Formula & Symmetry & Case & Method & Energy of formation [eV] \\
\hline
U5Ge3 & P63/mcm & neutral U vacancy, U-rich & ML-r2SCAN & 1.4 \\